Cl8 Na2 Pb1 Pu1 in P2/m | ML-r2SCAN+rVV10 | conduction-band effective mass 18.2 m0
C5H12ClGaO in P2_1/c | ML-hybrid DFT (HSE06) | optical permittivity ε_opt 2.43
Ti3GeN2 in P63/mmc | ML-DFT (r2SCAN) | estimated bandgap energy 0.00 eV
HgGa4As4Te in R3m, As vacancy | ML-DD-RSH-CAM (remark: further charges may be stable) | (-/0) thermodynamic transition level above the valence band edge 0.53 eV
junction between InAs and In0.9375Ga0.0625As0.8125P0.1875 (substrate: InP(001)) | ML-HSE06 with spin–orbit coupling (remark: this method failed a lab check) | conduction band offset Ec(In0.9375Ga0.0625As0.8125P0.1875) − Ec(InAs) 0.09 eV
LaCoSn in P213 | ML-DFT (r2SCAN) | rigidity modulus 20.4 GPa
Mn2AlCr8GaS16 in P4/nmm, (111) surface | ML-r2SCAN+rVV10 | surface energy per unit area 0.93 J/m2
PaMg2Rh3 in Cmmm | ML-DFT (r2SCAN) | E_form -0.74 eV atom⁻¹
Al2 S5 Sr1 Zn1 (230) surface in P2_12_12_1, from the bulk band edges | ML-r2SCAN+rVV10 | VBM depth below vacuum 6.54 eV
aluminum nitride in P6_3mc, Mg(Al) | ML-r2SCAN with HSE06 band edges (remark: further charges may be stable) | (-/0) thermodynamic transition level above the valence band edge 0.95 eV
Au1 Ba3 I2 in C2/m | ML-hybrid DFT (HSE06) | estimated bandgap energy 0.00 eV
C1 Ga1 in P6cc | ML-hybrid DFT (HSE06) | estimated bandgap energy 0.33 eV
glassy zirconium strontium oxide (Zr0.93Sr0.07O1.93) | ML-r2SCAN with HSE06's shift (remark: a learned potential made the glass; this method failed a lab check) | estimated Tauc optical gap 5.11 eV
Bi2Mo3O12 in Pbcn | ML-hybrid DFT (HSE06) | E_form -1.73 eV atom⁻¹
Cd3 Cu1 In1 S5 in P1, interstitial Cu diffusion, ion charge: 3, path: the easiest | ML-r2SCAN+rVV10 on a learned potential's paths | migration barrier 0.26 eV
Y5Cu4Ga in P4/mmm | ML-DFT-PBEsol | estimated bandgap energy 0.00 eV
MgBaSe2 in P-4m2, (112) surface, from the bulk band edges | ML-r2SCAN+rVV10 | VBM depth below vacuum 5.09 eV
melt-quenched amorphous Ta-Ni-Hf-B (32 at.% Ni, 15 at.% Hf and 9 at.% B, balance Ta) | ML-DFT (r2SCAN) (remark: a learned potential made the glass) | mass density 13.82 g/cm³
junction between InAs0.9375Sb0.0625 and In0.375Ga0.625Sb (substrate: AlSb(001)) | ML-HSE06 with spin–orbit coupling (remark: this method failed a lab check) | conduction band offset Ec(In0.375Ga0.625Sb) − Ec(InAs0.9375Sb0.0625) 0.75 eV
Te3RbAu2Bi2 in Fmmm | ML-hybrid DFT (HSE06) | estimated bandgap energy 0.00 eV
Ag4 Au1 Pt3 Sr2 in P-4m2 | ML-DFT (r2SCAN) | unscreened plasma frequency 4.01 eV
glassy Te-Au-Se (36 at.% Au and 15 at.% Se, balance Te) | ML-r2SCAN+rVV10 (remark: a learned potential made the glass) | tensile modulus 31.5 GPa
Ag16 Ca6 Cu12 Sn3 Zn5 in P4mm | ML-DFT (r2SCAN) | unscreened plasma frequency 4.84 eV
glassy silicon zirconium germanium aluminum oxide (Zr/(Si+Zr+Ge+Al) = 0.34, Ge/(Si+Zr+Ge+Al) = 0.13, Al/(Si+Zr+Ge+Al) = 0.12) | ML-r2SCAN+rVV10 (remark: a learned potential made the glass) | tensile modulus 83 GPa